These calculated values have been blurred a little, so none is exact.

The approximate r2SCAN meta-GGA result for the (−1/−2) defect level above the top of the valence band of the complex formed by a nitrogen monovacancy and a hafnium substitutional on silicon in beta-trisilicon tetranitride is 4.33 eV.
If you need the (+2/+1) defect level above the top of the valence band for the complex formed by interstitial carbon and a phosphorus substitutional on carbon in 4H-carborundum (P63mc), approximate HSE06 hybrid DFT gives 0.91 eV.
Here the GB segregation energy E_seg per defect for a (100) twist grain boundary (Σ = 5) in copper decorated with C in void 1 and S in place of the tight-site atom is given by approximate r2SCAN (VASP, on a learned potential's structure, cutoff ev: 450, mesh ang: 32) as -0.7 eV.
Note that the approximate r2SCAN meta-GGA dopant energy at the interface relative to that in bulk Si0.5Ge0.5 for the Si0.5Ge0.5/Si(111) heterostructure with an interfacial Ge or Si atom replaced by S (2D concentration of 1.95×10¹⁴ atoms per cm²) (remark: the alloy is an ordered stand-in) is -0.16 eV.
Checked the approximate r2SCAN meta-GGA three-dimensional migration energy for H migration by the interstitial mechanism in CaF2 (Fm-3m, fluorite-type, charge -1) and got about 0.7 eV.
For diffusion of hafnium-site titanium via hafnium vacancies in polar orthorhombic hafnium dioxide (Pca21, net charge -4), we find the approximate r2SCAN meta-GGA migration barrier Em in the [0 0 1] direction to be 2.65 eV.
Approximate r2SCAN+rVV10 with HSE06 band edges puts the p-SBH for P63/mmc RhTe(10-10) on a F-43m CdS(110) substrate (remark: this method failed a lab check: a barrier's change between two metals on one substrate) at about 1.60 eV.
For crystalline RuW on amorphous Al2O3 with 4.5 O/nm² between them (remark: a learned potential made the glass), the approximate r2SCAN meta-GGA unrelaxed interfacial separation energy per unit area is 1.8 J m-2.
In this work, the three-dimensional migration energy for Ge migration by the interstitial mechanism in ZnTe (F-43m, zinc-blende, charge 0) (remark: The lowest form's or the saddle's largest moves, in the smaller cell and then in HSE06, add up to over 0.8 Å, so HSE06's value is less sure) at the approximate r2SCAN meta-GGA level is 0.84 eV.
Here the dopant energy at the interface relative to that in bulk Si0.75Ge0.25 for the Si0.75Ge0.25/Si(001) heterostructure with an interfacial Ge or Si atom replaced by Zn (2D concentration of 1.69×10¹⁴ atoms per cm²) (remark: the alloy is an ordered stand-in) is given by approximate r2SCAN meta-GGA as 0.1 eV.
System: the complex formed by a silicon substitutional on lanthanum and a nitrogen substitutional on oxygen in A-lanthanum(III) oxide (remark: N_O–Si_La(+5) may not be converged); functional: approximate PBE0; (+5/+3) defect level above the top of the valence band: about 2.28 eV.
In approximate HSE06 + spin-orbit coupling, the energy change on segregation from the bulk associated with a-Ti0.50(Si,Ge)0.50/Si0.5Ge0.5 (wide contact sample 7, dopant: Ga on Ge, plane 3, site 5, NN: 2 Ge, 2 Si) is about -0.28 eV.
System: the Si0.75Ge0.25/Si(001) interface containing O interstitials (2D concentration of 1.69×10¹⁴ atoms per cm²) (remark: the alloy is an ordered stand-in; a nearly equal site gives another shift); functional: approximate r2SCAN meta-GGA; band offset shift (Si0.75Ge0.25 − Si): 0.06 eV.
With approximate HSE06 hybrid DFT, the pairing energy (isolated defects minus complex) for (C_O-Sn_Hf) (q = +4) formed from C_O (q = +4) + Sn_Hf (q = 0) for the complex formed by a tin substitutional on hafnium and a carbon substitutional on oxygen in m-hafnium dioxide is 0.76 eV.
Using approximate LDA (VASP, on a learned potential's structure), we find that the GB segregation energy E_seg per defect for the Rh Σ5(210) grain boundary with O at interstitial site 1 is -1.65 eV.
Our approximate r2SCAN meta-GGA estimate of the upper bound on the 3D migration barrier for diffusion of hafnium-site tantalum via hafnium vacancies in monoclinic hafnium dioxide (P21/c, triply negative) is about 4.43 eV.
